Surrogate-model predictions

[ML-predicted HSE06] rutile SnO2, pair made of an interstitial Cu atom and F incorporated on the O sublattice: binding energy of the complex (energy released on pairing) for F_O (q = +1) + Cu_i (q = +1) + 2 e⁻ ⇌ (F_O-Cu_i) (q = 0) = -0.11 eV
[surrogate r2SCAN] SiO2 [P3221], N migration by the interstitial mechanism, α-quartz, charge +1: migration barrier = 1.45 eV
[ML-HSE06] β-SiC, pair made of an interstitial vanadium atom and Ag incorporated on the Si sublattice: binding energy of the complex (energy released on pairing) for Ag_Si (q = -1) + vanadium_i (q = +1) ⇌ (Ag_Si-vanadium_i) (q = 0) = 3.43 eV
[ML-estimated HSE06] polar orthorhombic HfO2 [Pca2_1, orthorhombic], pair made of Te incorporated on the O sublattice and Lu incorporated on the Hf sublattice: binding energy of the complex (energy released on pairing) for Lu_Hf (q = -1) + Te_O (q = -2) ⇌ (Lu_Hf-Te_O) (q = -3) = 0.12 eV
[ML-predicted HSE06] InGaZnO4 [P2/m, monoclinic], pair made of Sn incorporated on the In sublattice and Be incorporated on the In sublattice, ordered alloy phase (remark: shallow levels aren't counted): E(1+/0) - E_VBM = 0.45 eV
[surrogate HSE06] BN [F-43m, cubic], pair made of an interstitial vanadium atom and Si incorporated on the B sublattice: binding energy of the complex (energy released on pairing) for Si_B (q = +1) + vanadium_i (q = +2) ⇌ (Si_B-vanadium_i) (q = +3) = -1.23 eV
[surrogate HSE06] Si, pair made of an interstitial C atom and a substitutional O atom (remark: shallow levels aren't counted): E_CBM - E(1+/0) = 0.88 eV
[surrogate HSE06] ZnO, pair made of the Zn self-interstitial and an interstitial Cl atom: binding energy of the complex (energy released on pairing) for Cl_i (q = +1) + Zn_i (q = +2) ⇌ (Cl_i-Zn_i) (q = +3) = -0.78 eV
[ML-predicted HSE06] rhombohedral perovskite LaAlO3, pair made of an interstitial Ni atom and N incorporated on the O sublattice (remark: shallow levels aren't counted): E(7+/5+) - E_VBM = 0.35 eV
[surrogate HSE06] zinc-blende Si0.5Ge0.5, pair made of an interstitial H atom and Al incorporated on the Si sublattice, ordered alloy phase: binding energy of the complex (energy released on pairing) for neutral pair from neutral constituents = 1.49 eV
[estimated HSE06] ordered Hf0.5Zr0.5O2 [Pc, monoclinic], pair made of a Hf vacancy defect and Cd incorporated on the Zr sublattice, ordered alloy phase: binding energy of the complex (energy released on pairing) for Cd_Zr (q = -2) + Vac_Hf (q = 0) ⇌ (Cd_Zr-Vac_Hf) (q = -2) = 0.68 eV
[estimated HSE06] monoclinic ZrO2 [P2_1/c, monoclinic], pair made of Sc incorporated on the Zr sublattice and Ba incorporated on the Zr sublattice (remark: shallow levels aren't counted): E(1-/3-) - E_VBM = 2.02 eV
[surrogate HSE06] Ge, pair made of a substitutional Ga atom and a substitutional F atom (remark: shallow levels aren't counted): E(2+/1+) - E_VBM = 0.31 eV
[surrogate HSE06] zircon-type HfSiO4, pair made of Sr incorporated on the Si sublattice and K incorporated on the Hf sublattice: binding energy of the complex (energy released on pairing) for neutral pair from neutral constituents = 2.55 eV
[ML-predicted HSE06] zinc-blende ZnS [F-43m, cubic], pair made of an interstitial N atom and La incorporated on the Zn sublattice: binding energy of the complex (energy released on pairing) for La_Zn (q = +1) + N_i (q = +1) ⇌ (La_Zn-N_i) (q = +2) = -0.17 eV
[ML-estimated HSE06] GaSb, pair made of Si incorporated on the Sb sublattice and Fe incorporated on the Ga sublattice: binding energy of the complex (energy released on pairing) for Fe_Ga (q = -1) + Si_Sb (q = -1) + h⁺ ⇌ (Fe_Ga-Si_Sb) (q = -1) = -0.11 eV
[surrogate HSE06] CdTe, diffusion of interstitial Mo, +2 charge state: migration barrier = 0.93 eV
[estimated HSE06] β-Ga2O3 [C2/m, monoclinic], migration of the Nb_Ga–Vac_Ga pair, -1 charge state: migration barrier = 2.75 eV
[ML-predicted HSE06] 2H-MoS2 [P63/mmc], Cl on S's site next to interstitial Cr: binding energy of the complex (energy released on pairing) for Cl_S (q = +1) + Cr_i (q = +1) ⇌ (Cl_S-Cr_i) (q = +2) = -0.07 eV
[ML-HSE06] wurtzite GaN [P63mc], Y on Ga's site next to Y on Ga's site: binding energy of the complex (energy released on pairing) for Fermi energy at mid-gap = -0.11 eV
[ML-HSE06] sinoite (Si2N2O), pair made of an interstitial Be atom and Mg incorporated on the Si sublattice (remark: shallow levels aren't counted): E(1+/0) - E_VBM = 1.32 eV
[surrogate HSE06] tungstenite (WS2) [P6_3/mmc, hexagonal], pair made of Si incorporated on the S sublattice and Se incorporated on the S sublattice: binding energy of the complex (energy released on pairing) for Se_S (q = 0) + Si_S (q = -1) ⇌ (Se_S-Si_S) (q = -1) = 0.02 eV
[ML-estimated HSE06] AlAs, pair made of Ti incorporated on the Al sublattice and O incorporated on the As sublattice: binding energy of the complex (energy released on pairing) for O_As (q = 0) + Ti_Al (q = 0) ⇌ (O_As-Ti_Al) (q = 0) = 1.05 eV
[ML-estimated HSE06] corundum Al2O3 [R-3c, rhombohedral], diffusion of interstitial Te, neutral: migration barrier = 1.34 eV